Every entry in this file is a machine-learned estimate of what the listed functional would return, not a calculated or measured result. Some random noise has been added.

Our surrogate HSE06 estimate of the binding energy (neutral pair relative to its separate neutral parts, positive if bound) for a complex of Co substituting for Ga and a single Al interstitial at nearest-neighbour separation in Ga2O3 is about 1.0 eV.
Going by surrogate HSE06, the neutral-pair binding energy for a pair of adjacent defects in SiGe (F-43m) comprising Au on the Ge sublattice and Au on the Ge sublattice should be 0.11 eV.
Here the segregation energy per dopant atom for the Bi-on-Ge substitution at the interface between ZrSi and Ge(001) (remark: an idealized interface) is given by surrogate r2SCAN as -0.97 eV.
In the case of Zr occupying one Mo site directly beside an added Ag atom on top of the layer in monolayer MoS2 (remark: all defects neutral), the binding energy from surrogate HSE06 is about 2.2 eV.
The entry for one Cd atom in place of a host W atom and an adsorbed Au atom side by side in monolayer WSe2 (remark: all defects neutral) records the surrogate HSE06 binding energy as 1.3 eV.
The surrogate HSE06 number for the binding energy (neutral pair relative to its separate neutral parts, positive if bound) of the nearest-neighbour configuration of one C atom in place of a host O atom and Mn at an interstitial site in CeO2 is about 3.1 eV.
Question: For Fe on the Ge sublattice and the C_i defect on neighbouring sites in Ge (remark: all defects neutral), what is the binding energy in surrogate HSE06? Answer: 2.58 eV.
Modelling a single Mg3V defect in Ge (Fd-3m) with the Ni interstitial attached with surrogate HSE06, one finds that the incremental binding energy (separate cluster and interstitial minus the combined complex, all neutral) is about 1.28 eV.
The incremental interstitial binding energy for H at an interstitial site attached to the vacancy-centred InV cluster in Ge (Fd-3m) (remark: all defects neutral), according to surrogate HSE06, is 2.4 eV.
Within surrogate HSE06, the trapping energy (energy released when the neutral cluster binds one more neutral interstitial) for an interstitial B atom attached to a vacancy whose nearest neighbours include two P in Ge (Fd-3m) comes to 4.83 eV.
Using surrogate HSE06, we find that the binding energy (cost of moving the two defects far apart, all species neutral) for vanadium on the Mo sublattice immediately neighbouring a vacancy left by a missing Se atom in monolayer MoSe2 is 1.5 eV.
The surrogate HSE06 data give the pair binding energy (energy of the isolated neutral defects minus that of the neutral pair) for the 1NN complex of Sn at a site normally held by Ge with the N_i defect in SiGe, ordered as zinc blende (the real alloy is random) as 0.32 eV.
We consider one Zr atom in an interstitial position at the junction of ScSi and SiGe(001) (remark: an idealized interface), for which the surrogate r2SCAN interface segregation energy is about -2.13 eV.
The value we adopt for the surrogate HSE06 pair dissociation energy (energy needed to split the neutral pair into isolated neutral defects) of H at a site normally held by As next to the Cr_i defect in GaAs (F-43m) is about 2.0 eV.
The value we adopt for the surrogate r2SCAN interface segregation energy (lowest-energy interface site minus semiconductor bulk site) of Zr on Ge(001) with interstitial F at the interface (remark: an idealized interface) is -2.0 eV.
This section concerns a single Sc interstitial at the SiGe(001) face beneath a layer of MoIr3 (remark: an idealized interface), whose segregation energy (dopant energy at the best interface site minus that inside the semiconductor) in surrogate r2SCAN is about -3.3 eV.
Surrogate HSE06 defect-defect binding energy for an interstitial Mo atom and Ti at an interstitial site side by side in Ge (remark: all defects neutral): 1.7 eV.
